Neural-network predictions

When orthorhombic cesium sodium hafnium oxide CsNaHfO3 [Cmcm] is calculated with ML-r²SCAN, the mean electron mass is 0.49 electron masses.